Machine-learning estimates, not calculations

* LiTl(110)/cubic ZrO2(111): surrogate r2SCAN+rVV10 (remark: this method failed a lab check: work of separation) work of separation 0.79 J/m²
* ZrSiS(001)/TiGa3(001): surrogate r2SCAN+rVV10 work of separation 1.33 J/m²